Crystal & Symmetry & Case & Method & Remark & Result \\
\hline
Al$_2$BSbP$_2$C$_6$ & #26 & Pt-on-Al substitution (Pt$_{Al}$), growth conditions giving the lowest defect formation energy & ML-r2SCAN with HSE06 band edges & further charges may be stable & formation energy with the Fermi level at midgap 4.77 eV \\
holmium niobate (HoNbO$_4$) & #88 & Ho-site vacancy (V$_{Ho}$), growth conditions giving the lowest defect formation energy & ML-r2SCAN with HSE06 band edges & further charges may be stable & formation energy with the Fermi level at midgap 1.80 eV \\
HgGa$_4$Sb$_4$Te & #160 & interstitial H atom (H$_{i}$) & an ML model of the study of a defect (r2SCAN, against HSE06's band edges) & further charges may be stable & defect formation energy at mid-gap under the most favorable growth conditions 1.64 eV \\
Na2AlBSe4 & I-4 & Se vacancy, in the growth that favours it most & ML-r2SCAN with HSE06 band edges & further charges may be stable & formation energy with the Fermi level at midgap 2.82 eV \\
CdSnSbP & #9 & O-on-P substitution (O$_{P}$), growth conditions giving the lowest defect formation energy & ML-r2SCAN+rVV10 with HSE06 band edges & further charges may be stable & formation energy with the Fermi level at midgap 1.93 eV \\
CoAl$_4$P$_5$ & #44 & native P interstitial (P$_{i}$), growth conditions giving the lowest defect formation energy & ML-r2SCAN with HSE06 band edges & further charges may be stable & formation energy with the Fermi level at midgap 2.71 eV \\
MgCd$_3$O$_4$ & #215 & interstitial Mn atom (Mn$_{i}$), growth conditions giving the lowest defect formation energy & ML-r2SCAN with HSE06 band edges & further charges may be stable & formation energy with the Fermi level at midgap -0.88 eV \\
Zn4V2O9 & P21 & Mo on V's site & an ML model of the study of a defect (r2SCAN, against HSE06's band edges, with one trapped carrier's self-interaction removed) & further charges may be stable & defect formation energy at mid-gap under the most favorable growth conditions -0.57 eV \\
calcium metasilicate (CaSiO$_3$) & #15 & interstitial H atom (H$_{i}$) & an ML model of the study of a defect (r2SCAN, against HSE06's band edges) & further charges may be stable & defect formation energy at mid-gap under the most favorable growth conditions 1.10 eV \\
ScTaO4 & P2/c & interstitial Ta, in the growth that favours it most & ML-r2SCAN with HSE06 band edges & further charges may be stable & formation energy with the Fermi level at midgap -0.68 eV \\
RaSi6ON8 & P-4 & Ga on N's site, in the growth that favours it most & ML-r2SCAN with HSE06 band edges & further charges may be stable & formation energy with the Fermi level at midgap 5.04 eV \\
Zr2ON2 & C2/m & Nb on Zr's site & an ML model of the study of a defect (r2SCAN, against HSE06's band edges) & further charges may be stable & defect formation energy at mid-gap under the most favorable growth conditions 0.05 eV \\
Sr2ZnGeS4 & #121 & Sr_Zn, in the growth limit that most favours this defect & ML-r2SCAN with HSE06 band edges & further charges may be stable & formation energy with the Fermi level at midgap 1.73 eV \\
Au$_3$NbTe$_4$ & #215 & interstitial Ne atom (Ne$_{i}$) & an ML model of the study of a defect (r2SCAN+rVV10, against HSE06's band edges) & further charges may be stable & defect formation energy at mid-gap under the most favorable growth conditions 1.40 eV \\
silver gallium selenide (AgGaSe$_2$) & #33 & native Ag interstitial (Ag$_{i}$), growth conditions giving the lowest defect formation energy & ML-r2SCAN with HSE06 band edges & further charges may be stable & formation energy with the Fermi level at midgap 0.88 eV \\
Dy2Al4Te2SeO6 & C2 & interstitial Se, in the growth that favours it most & ML-r2SCAN with HSE06 band edges & further charges may be stable & formation energy with the Fermi level at midgap 2.60 eV \\
TaVS$_6$ & #2 & Ta-site vacancy (v$_{Ta}$), growth conditions giving the lowest defect formation energy & ML-r2SCAN with HSE06 band edges & further charges may be stable & formation energy with the Fermi level at midgap 1.87 eV \\
gallium oxybromide (GaOBr) & #129 & F-on-O substitution (F$_{O}$), growth conditions giving the lowest defect formation energy & ML-r2SCAN+rVV10 with HSE06 band edges & further charges may be stable & formation energy with the Fermi level at midgap -0.16 eV \\
Cu6Zn3Sn3Se4S8 & Cm & Se vacancy, in the growth that favours it most & ML-r2SCAN with HSE06 band edges & further charges may be stable & formation energy with the Fermi level at midgap 1.10 eV \\
SrAl4O7 & C2/c & Pt on Al's site & an ML model of the study of a defect (r2SCAN, against HSE06's band edges) & further charges may be stable & defect formation energy at mid-gap under the most favorable growth conditions 2.93 eV \\
Be$_2$Si$_2$AsP$_3$ & #5 & interstitial N atom (N$_{i}$) & an ML model of the study of a defect (r2SCAN, against HSE06's band edges) & further charges may be stable & defect formation energy at mid-gap under the most favorable growth conditions 3.66 eV \\
calcium indium sulfide (CaIn$_2$S$_4$) & #66 & S-on-In antisite defect (S$_{In}$), growth conditions giving the lowest defect formation energy & ML-r2SCAN with HSE06 band edges & further charges may be stable & formation energy with the Fermi level at midgap 1.48 eV \\
silicon carbide (SiC) & #186 & Sc-on-Si substitution (Sc$_{Si}$) & an ML model of the study of a defect (r2SCAN, against HSE06's band edges) & further charges may be stable & defect formation energy at mid-gap under the most favorable growth conditions 2.75 eV \\
β-barium orthotitanate & - & O-site vacancy (V$_{O}$), growth conditions giving the lowest defect formation energy & ML-r2SCAN with HSE06 band edges & further charges may be stable & formation energy with the Fermi level at midgap -0.89 eV \\
Au$_2$Ga$_4$S$_9$ & #165 & S-on-Ga antisite defect (S$_{Ga}$), growth conditions giving the lowest defect formation energy & ML-r2SCAN with HSE06 band edges & further charges may be stable & formation energy with the Fermi level at midgap 1.62 eV \\
KNaLi$_2$Se$_2$ & #160 & native Li interstitial (Li$_{i}$), growth conditions giving the lowest defect formation energy & ML-r2SCAN+rVV10 with HSE06 band edges & further charges may be stable & formation energy with the Fermi level at midgap 0.01 eV \\
AgHg$_2$InS$_4$ & #8 & Sn-on-In substitution (Sn$_{In}$) & an ML model of the study of a defect (r2SCAN+rVV10, against HSE06's band edges) & further charges may be stable & defect formation energy at mid-gap under the most favorable growth conditions -0.11 eV \\
Ba3SnP3 & P21/c & N on P's site, in the growth that favours it most & ML-r2SCAN+rVV10 with HSE06 band edges & further charges may be stable & formation energy with the Fermi level at midgap 1.80 eV \\
LiZn$_2$GaS$_4$ & #121 & Ga-on-Zn antisite defect (Ga$_{Zn}$), growth conditions giving the lowest defect formation energy & ML-r2SCAN with HSE06 band edges & further charges may be stable & formation energy with the Fermi level at midgap -0.20 eV \\
calcium thioaluminate (CaAl$_2$S$_4$) & #70 & Be-on-Al substitution (Be$_{Al}$), growth conditions giving the lowest defect formation energy & ML-r2SCAN with HSE06 band edges & further charges may be stable & formation energy with the Fermi level at midgap 0.11 eV \\
TlScW$_2$O$_8$ & #13 & Pb-on-Tl substitution (Pb$_{Tl}$), growth conditions giving the lowest defect formation energy & ML-r2SCAN with HSE06 band edges & further charges may be stable & formation energy with the Fermi level at midgap -0.01 eV \\